Estimates, from a fitted model

Table. ML-estimated static dielectric constant.
HoCe0.018Sr2Nb0.8Ta0.2O6.04: 28
TbTiSbO6: 19
NbZnIn3GeS10: 11
NaBTe2: 11
Sr5Ta3.49Nb0.51O15: 34
ScI3: 7.4
La1.11Y0.89O3: 26
Sr3Y3BiO9: 26
Li2TiCdO4 (No. 225): 19
Cu(GaO2)2: 11
EuWO3: 24
GdIrO3: 14
Cu0.03Te0.97: 42
Ca2MnSi2O7: 10
TcSC2Cl2O3: 5.0
LiYb3Al3VO12: 15
YbSiSbO6: 12
Zn2MoSe4: 11
SmCrTeO6: 13
NaVMoO6: 11
Ba3CoGeO6: 13
Mg4SiGe3: 23
Na2Fe3S4: 14
Mg0.9Sr0.1MnO3: 17